About these data: all values are estimated by a machine-learned model of the named method and are neither calculated nor measured. Some random noise has been added.

For substitutional N paired with substitutional vanadium in silicon-I, we find the ML-estimated HSE06 hybrid DFT Eb (isolated defects minus complex) for neutral defects to be 2.6 eV.
The ML-estimated HSE06 hybrid DFT value of the binding energy (positive if they attract) (between neutral defects) for Ca on Ge's site next to Fe on Si's site in zinc-blende SiGe (F-43m, an ordered alloy) is 1.7 eV.
Q: What is the ML-estimated HSE06 hybrid DFT pairing energy for neutral pair from neutral constituents (isolated defects minus complex) for the (Na_i + H_i) complex in diamond-cubic Ge (Fd-3m, no. 227)? A: about 1.8 eV.
For reference, the ML-estimated HSE06 hybrid DFT binding energy (positive if they attract) (between neutral defects) for the Fe–Cr complex (Fe_Ge–Cr_Si) in zinc-blende SiGe (F-43m, #216, an ordered alloy) is 1.40 eV.
Here the sequential binding energy (energy with which the preformed neutral cluster holds one further neutral interstitial) for germanium containing interstitial Zr attached to the B3V cluster is given by ML-estimated HSE06 hybrid DFT as 4.6 eV.
In this work, the binding energy (positive if they attract) (between neutral defects) for the (Bᵢ–Au_{Si}) defect complex in zinc-blende Si₀.₅Ge₀.₅ (an ordered alloy) at the ML-estimated HSE06 hybrid DFT level is 2.3 eV.
For the Ga2PV complex in α-germanium, ML-estimated HSE06 hybrid DFT gives the total binding energy (energy released on assembling the neutral cluster from isolated neutral defects) as about 2.39 eV.
ML-estimated HSE06 hybrid DFT E_b for neutral defects (> 0 is attractive) for the (Ni_i + As_Si) complex in diamond cubic Si (Fd-3m, cubic): 0.6 eV.
In this work, the binding energy Eb for neutral pair from neutral constituents (positive if bound) for B on Ge's site next to Zn on Ge's site in diamond-cubic Ge (Fd-3m) at the ML-estimated HSE06 hybrid DFT level is about 0.3 eV.
Modelling the dopant-decorated vacancy Te2GeV in diamond cubic Si (Fd-3m) with ML-estimated HSE06 hybrid DFT, one finds that the total neutral-cluster binding energy is 6.3 eV.
Modelling the O_i defect trapped by a vacancy decorated with two As on adjacent substitutional sites in elemental silicon with ML-estimated HSE06 hybrid DFT, one finds that the interstitial binding energy (relative to the existing neutral cluster and a distant neutral interstitial, positive if bound) is 2.6 eV.
With exchange and correlation described by ML-estimated HSE06 hybrid DFT, the binding energy (neutral defects, energy cost of separating the pair) for a nearest-neighbor Sc(Si)–Y(Si) pair in zinc-blende SiGe (chemically ordered alloy) is 1.4 eV.
